Machine-learning estimates, not calculations

We ran estimated HSE06 on Ca on Si's site next to N on Si's site in orthorhombic Si2N2O (remark: shallow levels aren't counted) and found that its transition level above valence band (-2/-3) is 4.59 eV.
We ran ML-r2SCAN on antimony migration by the interstitial mechanism in ZnSe (space group F-43m) (zinc-blende, charge +3) and found that its migration enthalpy is 1.15 eV.
We ran ML-predicted HSE06 on Be on Zn's site next to a vacancy of Zn in ZnTe (space group F-43m) (remark: shallow levels aren't counted) and found that its thermodynamic charge transition level (0/-1) from the valence band is 0.3 eV.
We ran ML-HSE06 on Lu substituting for Ga and Na substituting for Ga side by side in zinc-blende GaP and found that its binding energy associated with Lu_Ga(0) + Na_Ga(0) → Lu_Ga–Na_Ga(0) is 0.17 eV.